Machine-learning estimates, not calculations

We ran ML-predicted r2SCAN+rVV10 on a cubic RbH(110)/NaCl-type LiI(111) stack and found that its interfacial work of separation is 0.5 J m-2.